Values estimated by a neural network for materials that may not exist:

Task: estimate the ML-r2SCAN and HSE06 result for Ba1 Cu2 Ge2 O7 (Pnma, #62).
Answer: ionic dielectric constant 5.7

Q: What does ML-r2SCAN+rVV10 and HSE06 give for Ti(SeO4)2 (C2/m)?
A: The ionic dielectric constant is 12.2.

Task: estimate the ML-r2SCAN+U and HSE06 result for Ag1 Fe1 Nb2 O7 (P-1, #2).
Answer: ionic dielectric constant 20.5

Task: estimate the ML-r2SCAN and r2SCAN+rVV10 result for Mg3BeSe4 (P-43m).
Answer: ionic dielectric constant 2.48